## HfZr$_2$Sc$_3$V$_3$ (space group Imma, No. 74)
ML-r2SCAN results
modulus of rigidity (G): 37 GPa